According to ML-r2SCAN+rVV10, Fm-3m Rh2P(111)/Fm-3m Rb2S(110), lattice match 3 (remark: this method failed a lab check) has a work of separation W_sep of 0.9 J/m2. At the ML-r2SCAN meta-GGA level, MnFeRu2 (Ama2, #40) shows a plasma energy of 3.0 eV. At the ML-r2SCAN+rVV10 with HSE06 band edges level, a film of I-42d CuInTe2(001) on P-3m1 Nd2O3(0001) (remark: 4f levels left out) shows a valence band offset E_v(CuInTe2) − E_v(Nd2O3) of 1.8 eV. At the ML-r2SCAN+rVV10 level, Lu3AsSe3 (R32, #155) (at 300 K) shows a κ_L (isotopically pure) of 4 W/(m K). At the ML-r2SCAN meta-GGA level, amorphous Si58Al29Ti13 oxynitride with 12% N (remark: a learned potential made the glass) shows an estimated E_g (with band tails) of 2.4 eV. According to ML-GW (G0W0@HSE06), Sr4Mn2TeMoO15 (Aea2, #41) has an estimated bandgap of 4.0 eV. At the ML-HSE06 hybrid DFT level, antisite H on the C sublattice in C4H8N2O3 (P21/c, #14) (remark: further charges may be stable) shows a charge-state transition level (+/0) referenced to the VBM of 1.3 eV. At the ML-r2SCAN meta-GGA level, glassy Bi0.37Te0.28Hf0.25Zn0.1O1.72 (remark: a learned potential made the glass) shows a low-frequency dielectric constant of 21. According to ML-r2SCAN+rVV10, I4/mcm TlInSe2(100)/P42/mnm SnO2(100) (remark: this method failed a lab check) has a work of separation W_sep of 0.5 J/m2. According to ML-r2SCAN+rVV10, P61 In2Se3(10-10)/I4/mcm Ir3Si(101) (remark: this method failed a lab check) has a work of separation W_sep of 1.7 J/m2. According to ML-r2SCAN+U, Sc3Fe3Bi3SbO16 (P-1) has an estimated bandgap of 2.5 eV. According to an ML model of the study of adsorption in HSE06+D4 (starting from r2SCAN's structures), FeGa2Sn (201) (P4/mmm, #123) has a HSE06-D4 E_ad of H of -0.2 eV.